These calculated values have been blurred a little, so none is exact.

Modelling the interface of Zn0.125Cd0.875S with CdSe, (001) orientation, at the in-plane lattice constant of InP with approximate HSE06 with spin–orbit coupling, one finds that the valence band offset of Zn0.125Cd0.875S with respect to CdSe is about -0.50 eV.
If you need the valence band offset of Ge with respect to Si0.125Ge0.875 for Ge/Si0.125Ge0.875 on Ge(110), approximate HSE06 with spin–orbit coupling gives -0.07 eV.
Within the approximate dielectric-dependent hybrid with spin–orbit coupling approximation, the valence band offset of β-Al0.5Ga1.5O3 with respect to β-AlIn0.25Ga0.75O3 for the interface of β-Al0.5Ga1.5O3 with β-AlIn0.25Ga0.75O3, (001) orientation, at the in-plane lattice constant of β-AlGaO3 (remark: this method failed a lab check: barrier for holes) takes the value about 0.3 eV.
In this work, the valence band offset of In0.3125Al0.625Ga0.0625P with respect to In0.125Al0.6875Ga0.1875As for the interface of In0.3125Al0.625Ga0.0625P with In0.125Al0.6875Ga0.1875As, (001) orientation, at the in-plane lattice constant of GaAs at the approximate HSE06 with spin–orbit coupling level is -0.6 eV.
